Estimated by a model fitted to DFT

## C2/c SrAl4O7(001) on P-4m2 CdZnTe2(100) [zincblende (110)]
ML-estimated r2SCAN+rVV10 results
work of separation W_sep: 1.1 J/m^2

## Pt(001) on MgWO4(−111) (wolframite structure)
ML-estimated r2SCAN+rVV10 results
remark: this method failed a lab check: a work of adhesion's change between two substrates
work of separation W_sep: 0.9 J/m^2

## tetragonal pentatungsten trisilicide (100)/tetragonal zinc fluoride (100) stack
ML-estimated r2SCAN+rVV10 results
remark: this method failed a lab check: work of separation
work of separation W_sep: 1.5 J/m^2

## orthorhombic Ir2Si(100)/tetragonal MnIr(112) stack
ML-estimated r2SCAN+rVV10 results
work of separation W_sep: 4.7 J/m^2